* WN on top of GaAs(110): ML-r2SCAN meta-GGA interfacial energy σ -0.76 J/m2
* ScPaS4 (C2), Ce on Pa's site, in the growth that favours it most: ML-r2SCAN with HSE06 band edges (remark: further charges may be stable) defect formation enthalpy with the Fermi energy at midgap 0.56 eV